Predictions of a model fitted to DFT for known or invented materials.

Compound; Symmetry; System; Functional; Predicted band gap at the surface [eV]
LiBeCd14P21; P2_1, #4; (100) face; ML-r²SCAN; 1.0